Rough figures, taken from calculations and perturbed at random

m-HfO2, W at the Hf position neighboring S at the O position by approximate HSE06 (remark: a level of S_O–W_Hf may be missing) -> E_b for (S_O–W_Hf)′ from S_O^{×} + W_Hf′ (positive = bound) 1.42 eV
monoclinic ZrO2 (space group P21/c), Ta on Zr's site next to interstitial H by approximate HSE06 -> E_b for E_F at midgap (positive = bound) -0.15 eV
4H-SiC (space group P63mc), As on Si's site next to Be on Si's site by approximate HSE06 (remark: at or just beyond a band edge in HSE06) -> trap level E_t − E_v (+/0) -0.34 eV